Surrogate-model predictions for materials that may not exist (not calculations).

| Formula | Theory | Remark | Result |
|---|---|---|---|
| amorphous Te0.78Ge0.17As0.05 | ML-r²SCAN+D3 | a learned potential made the glass | predicted gap without tail states 0.93 eV |
| amorphous P96Ti4 oxide | ML-r2SCAN | a learned potential made the glass | predicted gap with tail states 3.43 eV |
| amorphous silicon aluminum titanium oxynitride (Si0.73Al0.17Ti0.1O0.958N0.638) | ML-HSE06 | a learned potential made the glass | predicted gap with tail states 3.16 eV |
| amorphous Ge18Si4Se78 | ML-r²SCAN+D3 | a learned potential made the glass | predicted gap without tail states 1.79 eV |
| amorphous Si0.51Sc0.29Al0.2Ox | ML-r2SCAN | a learned potential made the glass | predicted gap with tail states 4.30 eV |
| amorphous Se0.61Ge0.17Sb0.14Ga0.08 | ML-HSE06 | a learned potential made the glass | predicted gap without tail states 2.18 eV |
| amorphous Te0.64Si0.25S0.11 | ML-HSE06 | a learned potential made the glass | predicted gap without tail states 1.79 eV |
| amorphous Si0.79Y0.21Ox | ML-HSE06 | a learned potential made the glass | predicted gap with tail states 5.94 eV |
| amorphous La0.36Al0.35Ta0.29Ox | ML-HSE06 | a learned potential made the glass | predicted gap with tail states 5.23 eV |
| amorphous Se0.77Ge0.17Ga0.06 | ML-HSE06 | a learned potential made the glass | predicted gap without tail states 2.22 eV |
| amorphous Se0.39Te0.35Si0.26 | ML-r²SCAN+D3 | a learned potential made the glass | predicted gap without tail states 1.63 eV |
| amorphous Sb56Y27Ta17 oxide | ML-HSE06 | a learned potential made the glass | predicted gap with tail states 4.07 eV |
| amorphous Te0.6Se0.18Ga0.14Si0.08 | ML-r²SCAN+D3 | a learned potential made the glass | predicted gap without tail states 1.06 eV |
| amorphous Si0.97Ta0.03Ox | ML-HSE06 | a learned potential made the glass | predicted gap with tail states 6.26 eV |
| amorphous As21Ge79 | ML-r²SCAN+D3 | a learned potential made the glass | predicted gap without tail states 1.29 eV |
| amorphous Te0.67Ge0.27Sb0.06 | ML-r²SCAN+D3 | a learned potential made the glass | predicted gap without tail states 0.91 eV |
| amorphous Te0.73As0.14Sb0.13 | ML-r²SCAN+D3 | a learned potential made the glass | predicted gap without tail states 0.88 eV |
| amorphous Te0.5Ge0.29Se0.14Si0.07 | ML-r²SCAN+D3 | a learned potential made the glass | predicted gap without tail states 1.07 eV |
| amorphous Te0.59As0.33Ge0.08 | ML-HSE06 | a learned potential made the glass | predicted gap without tail states 1.35 eV |
| amorphous silicon magnesium oxynitride (Si0.84Mg0.16O1.679N0.107) | ML-r2SCAN | a learned potential made the glass | predicted gap with tail states 4.12 eV |
| amorphous Sb40Si17Se26S17 | ML-r²SCAN+D3 | a learned potential made the glass | predicted gap without tail states 1.43 eV |
| amorphous Sb0.47Se0.38Si0.15 | ML-r²SCAN+D3 | a learned potential made the glass | predicted gap without tail states 1.26 eV |
| amorphous As84Y10La6 oxide | ML-r2SCAN | a learned potential made the glass | predicted gap with tail states 3.37 eV |
| amorphous Se0.76S0.11As0.07Ga0.06 | ML-HSE06 | a learned potential made the glass | predicted gap without tail states 2.06 eV |
| amorphous Ti51Ta35Mg14 oxide | ML-r2SCAN | a learned potential made the glass | predicted gap with tail states 3.07 eV |
| amorphous Al61Si39 oxynitride with 12% N | ML-r2SCAN | a learned potential made the glass | predicted gap with tail states 3.71 eV |
| amorphous Si0.58Y0.42Ox | ML-r2SCAN | a learned potential made the glass | predicted gap with tail states 4.68 eV |
| amorphous Si54Al46 oxide | ML-HSE06 | a learned potential made the glass | predicted gap with tail states 5.76 eV |
| amorphous gallium aluminum titanium oxynitride (Ga0.45Al0.45Ti0.1O0.791N0.506) | ML-HSE06 | a learned potential made the glass | predicted gap with tail states 3.36 eV |
| amorphous Si67Pt31Y2 oxide | ML-r2SCAN | a learned potential made the glass | predicted gap with tail states 3.34 eV |
| amorphous TiSiOx (Ti:Si = 71:29) | ML-HSE06 | a learned potential made the glass | predicted gap with tail states 4.10 eV |
| amorphous Si0.43Al0.31Ta0.26Ox | ML-HSE06 | a learned potential made the glass | predicted gap with tail states 4.95 eV |